Neural-network predictions for known or invented materials (not calculations)

Calculations on trigonal Ga3Hf6Pd2Sr3 [P3, #143] with ML-r²SCAN yield a formation energy of -0.37 eV/atom.
Calculations on tetragonal Al5Cu2Ni3 [P4/mmm, #123] with ML-r²SCAN yield a formation energy of -0.49 eV/atom.
Calculations on monoclinic O9Ru3Sr [P21/m, #11] with ML-r²SCAN yield a formation energy of -1.36 eV/atom.
With ML-HSE, we obtain for tetragonal AlInLi2Se4 [I-4, #82] a formation energy of -1.12 eV/atom.